Machine-learning estimates, not calculations

Within ML-predicted HSE, the Cd_Hf–Mg_Hf pair in m-HfO2 (remark: shallow levels aren't counted) is found to have a transition level above valence band (-1/-2) of 1.39 eV.